# Learned estimates of DFT results for known or invented materials (not simulated directly)

According to ML-r2SCAN+rVV10, Fm-3m Cu(111) on P41212 SiO2(101) (remark: this method failed a lab check) has a work of separation per unit area of 1.96 J m-2.
According to ML-r2SCAN+rVV10, monoclinic TaSb₂(001) covered by orthorhombic RuB₂(100), lattice match 3 (remark: this method failed a lab check) has a work of separation per unit area of 3.33 J m-2.
According to ML-r2SCAN+rVV10, cubic ErAuSn(100) covered by tetragonal LaOBr(001) (remark: this method failed a lab check) has a work of separation per unit area of 0.42 J m-2.
According to ML-r2SCAN+rVV10, tetragonal Ba₂HfS₄(001) covered by cubic LaS(100) (remark: this method failed a lab check) has a work of separation per unit area of 0.77 J m-2.
According to ML-r2SCAN+rVV10, scheelite-type SrZnF₄(001) covered by monoclinic SrAl₄O₇(110) (remark: this method failed a lab check) has a work of separation per unit area of 1.78 J m-2.
At the ML-r2SCAN+rVV10 level, rhombohedral LiPb(10-11) covered by hexagonal TaSi₂(0001) (remark: this method failed a lab check) shows a work of separation per unit area of 1.82 J m-2.
At the ML-r2SCAN+rVV10 level, trigonal Se(10-10) covered by orthorhombic W₂C(101) (remark: this method failed a lab check) shows a work of separation per unit area of 3.70 J m-2.
At the ML-r2SCAN+rVV10 level, rhombohedral SmSI(0001) covered by trigonal MgCl₂(0001) (remark: this method failed a lab check) shows a work of separation per unit area of 0.15 J m-2.
At the ML-r2SCAN+rVV10 level, orthorhombic YBO₃(100) covered by fcc Au(100) (remark: this method failed a lab check) shows a work of separation per unit area of 0.91 J m-2.
According to ML-r2SCAN+rVV10, trigonal Ge₂As₂Te₅(0001) covered by fcc Pt(100) (remark: this method failed a lab check) has a work of separation per unit area of 2.21 J m-2.
According to ML-r2SCAN+rVV10, I-4 Ni3P(100) on P63/mmc C(0001) (remark: this method failed a lab check) has a work of separation per unit area of 0.55 J m-2.
According to ML-r2SCAN+rVV10, hexagonal InN(0001)B covered by monoclinic Y₂SiO₅(11-1), lattice match 4 (remark: this method failed a lab check) has a work of separation per unit area of 1.65 J m-2.